## Xe(111)/ZnO(10$\bar{1}$0) stack
ML-r2SCAN+rVV10 with HSE06 band edges results
conduction offset (film less substrate): 2.89 eV

## MgO(100)/ZnO(10$\bar{1}$0) stack
ML-r2SCAN+rVV10 with HSE06 band edges results
conduction offset (film less substrate): 3.76 eV

## Cs$_2$TeCl$_6$(100)/Ba$_2$ZnBi$_2$(010) stack
ML-r2SCAN+rVV10 with HSE06 band edges results
conduction offset (film less substrate): -0.18 eV

## BaMg$_2$Sb$_2$(0001)/Sb$_2$Te$_3$(0001) stack
ML-r2SCAN+rVV10 with HSE06 band edges results
conduction offset (film less substrate): 1.45 eV

## F-43m InSb(110) on Fm-3m BaS(100)
ML-r2SCAN+rVV10 with HSE06 band edges results
conduction offset (film less substrate): -1.22 eV

## LaSF(101)/PrOCl(001) stack
ML-r2SCAN+rVV10 with HSE06 band edges results
remark: 4f levels left out
conduction offset (film less substrate): -1.99 eV

## I-42d CdGeAs2(100) on Fm-3m PbS(100)
ML-r2SCAN+rVV10 with HSE06 band edges results
conduction offset (film less substrate): 0.17 eV

## RbYS$_2$(10$\bar{1}$4)/InSe(0001) [P6$_3$/mmc] stack
ML-r2SCAN+rVV10 with HSE06 band edges results
conduction offset (film less substrate): 2.46 eV